Neural-network predictions (not first-principles results):

Calculations on YTa₃O₆ (P6₃/mcm) with ML-HSE yield a predicted band gap of 2.13 eV.